Estimated by a model fitted to DFT

| Crystal | Space group | System | Theory | Remark | Result |
|---|---|---|---|---|---|
| zinc-blende ZnS | - | F substituting for S as a nearest neighbour of a single Be interstitial | ML-HSE06 | - | pair binding energy (F_S(-1) + Be_i(0) → F_S–Be_i(-1)) 1.17 eV |
| beta-Ga2O3 | - | silicon at a gallium site beside a Ba_Ga substitution | ML-predicted HSE06 | - | fixed-charge binding energy for Ba_Ga(0) + Si_Ga(+1) → Ba_Ga–Si_Ga(+1) 0.43 eV |
| silicon | - | nearest-neighbor pair of a Co atom at an interstitial site and Bi replacing a Si atom | ML-estimated HSE06 | shallow levels aren't counted | +2/+1 level below the conduction band minimum 0.43 eV |
| zinc-blende ZnSe | - | Sb_Zn-F_i pair | estimated HSE06 | - | binding energy evaluated at mid-gap 0.66 eV |
| zinc-blende ZnTe | - | 0 state of interstitial Ti atoms | ML-estimated r2SCAN | - | long-range migration barrier 1.16 eV |
| monoclinic HfO2 | - | Sc_Hf-Cr_i complex | estimated HSE06 | shallow levels aren't counted | +2/+1 level, VBM-referenced 2.43 eV |
| MgO | Fm-3m | As_Mg–V_Mg pair in charge state +1, rock-salt | surrogate r2SCAN | - | activation energy for migration 2.9 eV |
| 2H-MoS2 | P63/mmc | one Nb atom in place of a host Mo atom in the first coordination shell of substitutional F on the S site | ML-predicted HSE06 | - | binding energy with the Fermi level at the valence band's top 0.79 eV |
| SnO2 | - | mobile interstitial S in the 0 charge state, rutile | ML-r2SCAN | - | hopping barrier for long-range diffusion 0.68 eV |
| wurtzite ZnO | P63mc | vacancy of Zn next to interstitial F | ML-HSE06 | shallow levels aren't counted | thermodynamic 0/-1 level above the valence band 0.89 eV |
| c-In2O3 | - | beryllium interstitial beside tin in place of one indium atom | surrogate HSE06 | - | binding energy (positive if they attract) (Fermi level at the conduction band's bottom) -0.72 eV |
| GaAs | F-43m | fluorine migration by the vacancy mechanism, zinc-blende, on As's site, paired with a vacancy of As, charge -1 | ML-HSE06 | - | diffusion barrier 2.58 eV |
| zircon, ZrSiO4 | - | substitutional Nb on the Zr site next to Mg on the Si sublattice | ML-estimated HSE06 | shallow levels aren't counted | transition level above valence band (0/-1) 1.16 eV |
| TiO2 | P42/mnm | interstitial fluorine diffusion, rutile, charge -1 | estimated HSE06 | - | migration barrier 0.57 eV |
| Ge-I | - | nearest-neighbour pair of the N-on-Ge substitution and P occupying one Ge site | surrogate HSE06 | - | binding energy (positive if they attract) (between neutral defects) 1.47 eV |
| bulk 2H-WSe2 | - | Zn_W-Zr_W pair | ML-HSE06 | - | binding energy (positive if they attract) (between neutral defects) 0.65 eV |